{"formula": "Sr0.5Ca0.5TiO3/AgNbO3 on Ba0.5Sr0.5TiO3(001)", "xc": "an ML model of a dielectric-dependent hybrid with spin–orbit coupling", "remark": "this method failed a lab check", "conduction band offset (second layer relative to the first layer) [eV]": -0.71}